Machine-learning estimates, not calculations

| crystal | functional | remark | work of separation [J/m²] |
|---|---|---|---|
| indium(110) [I4/mmm]/tungsten diselenide (0001) [P63/mmc] | estimated r²SCAN+rVV10 | this method failed a lab check: work of separation | 0.37 |